# Values estimated by a neural network for known or invented materials (not calculations)

ML-r²SCAN run on cubic GaMgPdSc (211) in F-43m finished: workfunction = 3.63 eV
an ML model of the study of a defect (r2SCAN, against HSE06's band edges) run on cubic ordered CdSe₀.₈₇₅S₀.₁₂₅ in F-43m, iodine substitutional on selenium (ISe) (remark: further charges may be stable) finished: defect formation energy at mid-gap under the most favorable growth conditions = -0.16 eV
ML-r2SCAN with hybrid band edges run on film of Ba₀.₇La₀.₃O₁.₁₅ on MoTe₂ monolayer (remark: a learned potential made the glass; this method failed a lab check) finished: conduction-edge offset (barrier for electrons) = 2.55 eV
ML-r²SCAN run on monoclinic Ba₆Cl₅F₅O₅Ra₄ in Cc, at T = 300 K finished: κL (isotopically pure) = 1.01 W/(m K)
ML-r²SCAN run on monoclinic Bi₂GeO₈Sm₂ in C2/m finished: valence-band hole effective mass = 2.51 mₑ
ML-r²SCAN run on trigonal Co₈HfIn₃ in P3m1 finished: formation enthalpy = -0.01 eV atom⁻¹
ML-r²SCAN run on cubic CuF₃ in Im-3, at T = 300 K finished: κL (isotopically pure) = 9.3 W/(m K)
ML-r2SCAN+rVV10 with HSE06 band edges run on Au (110) contact to BiOBr monolayer (remark: this method failed a lab check) finished: electron Schottky barrier = -0.28 eV
ML-r²SCAN run on rhombohedral CaO₃Ti (10-14) in R-3c finished: ionization potential = 6.70 eV
an ML model of the study of a defect (r2SCAN, against HSE06's band edges, with one trapped carrier's self-interaction removed) run on rhombohedral Li₂NbO₆Ta in R3, scandium substitutional on niobium (ScNb) (remark: further charges may be stable) finished: defect formation energy at mid-gap under the most favorable growth conditions = 0.45 eV
ML-HSE06 + spin-orbit coupling run on Cd₀.₆₂₅Hg₀.₃₇₅Se/CdS interface (substrate: GaAs₀.₁₂₅P₀.₈₇₅(001)) (remark: this method failed a lab check) finished: electron barrier from the first layer into the second layer = 0.54 eV
ML-r²SCAN run on Pr4Ho2Ga9N3O18 in P-1 finished: K0 = 139 GPa
ML-r²SCAN run on ZrC/InAlAs₂ (001) interface finished: interfacial energy per unit area (γ_int) = 0.43 J/m²
ML-r2SCAN+rVV10 with HSE06 band edges run on tetragonal CdGeAs₂ (101)/hexagonal Na₃P (0001) heterointerface finished: hole barrier from the film into the substrate = 0.16 eV
ML-r²SCAN run on Pt4Pb in P4/m finished: unscreened plasma frequency = 2.95 eV
ML-r2SCAN+rVV10 run on monolayer ZrS3 on Cu(100) finished: unrelaxed work of separation W_sep = 2.07 J/m²
ML-r2SCAN with HSE06 band edges run on orthorhombic Ba₃O₄Zn in Pmn2₁, barium interstitial (Baᵢ) (remark: further charges may be stable) finished: (+/0) charge transition level above the VBM = 3.35 eV
ML-r²SCAN run on monoclinic AgF₅Zn₂ in C2/m (remark: without LO-TO splitting) finished: highest optical phonon frequency at Γ = 490 cm^-1
ML-r2SCAN+rVV10 run on tetragonal LaSr₄Te₅ in I4/m finished: rigidity modulus = 24.5 GPa
ML-r2SCAN+rVV10 run on B2 BaTe (110) finished: ionization potential = 3.99 eV
ML-r2SCAN with HSE06's shift run on amorphous Nb–Si–Ta–O (21 at.% Nb, 6.8 at.% Si, 1.8 at.% Ta and 70.5 at.% O) (remark: a learned potential made the glass; this method failed a lab check) finished: estimated optical band gap (Tauc) = 4.30 eV
ML-r2SCAN+rVV10 run on amorphous Sn₁₇.₂In₁₃.₅Ga₅.₉O₆₃.₄ (remark: a learned potential made the glass) finished: modulus of elasticity in tension = 120 GPa
ML-r2SCAN+rVV10 with HSE06 band edges run on R-3c BeCO3(10-14) on Pnma GeSe(100) finished: hole barrier from the film into the substrate = -4.06 eV
ML-r²SCAN run on amorphous Si₂₉.₄Y₃.₁Mg₂.₁O₆₅.₅ (remark: a learned potential made the glass) finished: formation energy per atom = -2.98 eV atom⁻¹
ML-r²SCAN run on trigonal AuFe₄Pt₃Y₄ in P3 finished: estimated band gap = 0.00 eV
ML-r2SCAN+rVV10 run on amorphous Al–Ta–Ti–O (20.8 at.% Al, 9.2 at.% Ta, 5.3 at.% Ti and 64.7 at.% O) (remark: a learned potential made the glass) finished: mass density = 4.97 g/cm³
ML-r2SCAN+rVV10 run on CuZn (110)/ZrO₂ (101) (tetragonal zirconia type) (remark: this method failed a lab check) finished: separation work = 0.77 J/m²
ML-r2SCAN+rVV10 run on HfTe₃ homobilayer (remark: this method failed a lab check) finished: work of adhesion (Wad) = 0.381 J/m²
ML-HSE06 + spin-orbit coupling run on AlSb₀.₆₂₅As₀.₃₇₅/GaSb interface (substrate: ZnTe(001)) (remark: this method failed a lab check) finished: hole barrier from the first layer into the second layer = -0.63 eV
ML-r²SCAN run on tetragonal N₂ScZr (112) in I4₁/amd finished: workfunction = 2.12 eV
ML-r²SCAN run on Ca6Cu2Te6Se in I-4m2 finished: εs = 14.3
ML-r2SCAN+rVV10 run on rhombohedral GeS₄Sr₂ (11-20) in R3 finished: γ_surf = 0.58 J/m²